Learned estimates of DFT results for possibly hypothetical materials (not first-principles results).

| formula | functional | specific interfacial energy [J/m^2] |
|---|---|---|
| V3Pt on F-terminated diamond(001) | ML-r2SCAN | -1.2 |